A fitted model's guesses for possibly hypothetical materials

- Y3NiO6 (No. 148): ML-DFT-r2SCAN valence-band separation Ev1 − Ev2 within the VBM spin channel 0.002 eV
- CsTlCoCl4 (No. 11): ML-r²SCAN+U+rVV10 valence-band separation Ev1 − Ev2 within the VBM spin channel 0.004 eV
- Sr2Ag3RuO6 (No. 2): ML-DFT-r2SCAN valence-band separation Ev1 − Ev2 within the VBM spin channel 0.038 eV
- Ni3O4 (I41/a): ML-r²SCAN+U valence-band separation Ev1 − Ev2 within the VBM spin channel 0.015 eV
- Sr2Ni3F10 (No. 12): ML-r²SCAN+U+rVV10 valence-band separation Ev1 − Ev2 within the VBM spin channel 0.006 eV
- Fr2NaMoBr6 (Fm-3m): ML-r²SCAN+U+rVV10 valence-band separation Ev1 − Ev2 within the VBM spin channel 0.040 eV
- MnSbO2(VO4) (Pbcn): ML-r²SCAN+U valence-band separation Ev1 − Ev2 within the VBM spin channel 0.009 eV
- Co5(P2S7)4 (P-1): ML-r²SCAN+U valence-band separation Ev1 − Ev2 within the VBM spin channel 0.034 eV
- Mg14BeCoO16 (No. 47): ML-r²SCAN+U valence-band separation Ev1 − Ev2 within the VBM spin channel 0.052 eV
- B20H16Cu2N4O21V8 (No. 2): ML-r²SCAN+rVV10 valence-band separation Ev1 − Ev2 within the VBM spin channel 0.023 eV
- K4FeO3 (No. 9): ML-r²SCAN+U valence-band separation Ev1 − Ev2 within the VBM spin channel 0.002 eV
- Sr7MgIr2O12 (No. 155): ML-DFT-r2SCAN valence-band separation Ev1 − Ev2 within the VBM spin channel 0.014 eV
- La3BiOs4O14 (No. 8): ML-DFT-r2SCAN valence-band separation Ev1 − Ev2 within the VBM spin channel 0.087 eV
- PoGaMoO6 (No. 149): ML-DFT-r2SCAN valence-band separation Ev1 − Ev2 within the VBM spin channel 0.936 eV
- Cd2Re2OsBr13Cl6 (No. 12): ML-r²SCAN+rVV10 valence-band separation Ev1 − Ev2 within the VBM spin channel 0.093 eV
- ErNp2InCl12 (No. 5): ML-r²SCAN+rVV10 valence-band separation Ev1 − Ev2 within the VBM spin channel 0.025 eV
- Ca3Sc3Tc2RuO18 (No. 14): ML-DFT-r2SCAN valence-band separation Ev1 − Ev2 within the VBM spin channel 0.021 eV
- Ca2CoCl6 (No. 9): ML-r²SCAN+U valence-band separation Ev1 − Ev2 within the VBM spin channel 0.007 eV
- SrMoSbO6 (No. 163): ML-DFT-r2SCAN valence-band separation Ev1 − Ev2 within the VBM spin channel 0.001 eV
- K2MgNp2S6 (No. 12): ML-r²SCAN+rVV10 valence-band separation Ev1 − Ev2 within the VBM spin channel 0.004 eV
- C10H13N2O7Re (No. 2): ML-r²SCAN+rVV10 valence-band separation Ev1 − Ev2 within the VBM spin channel 0.022 eV
- CsVP2Se6 (No. 1): ML-r²SCAN+rVV10 valence-band separation Ev1 − Ev2 within the VBM spin channel 0.096 eV
- SrMn3(PO4)3 (No. 74): ML-r²SCAN+U valence-band separation Ev1 − Ev2 within the VBM spin channel 0.004 eV
- Cs2PaUS6 (Fm-3m): ML-r²SCAN+rVV10 valence-band separation Ev1 − Ev2 within the VBM spin channel 0.000 eV